Estimates, from a fitted model

ML-estimated Debye temperature [kelvins]:
O₉Fe₂Se₆ = 261
TaSe₀.₄₈Te₁.₅₂ (P3̄m1) = 162
CeCuPt = 189
ScLi₁.₂₅Bi₀.₀₃Sb₀.₉₇ = 330
Nb6S2O3 = 387
TaReGe = 303
Sn₀.₇Pb₀.₃ = 154
Re₇Si₃ = 338
SrYAgS3 = 279
Bi₄O₃ = 170
Rb₄Sn₂S₇ = 164
HfCoAs = 374
Ti₃Ge = 375
Sr3Ca4P9SN19 = 560
ScGeTe₃ = 188
GaPdSi = 315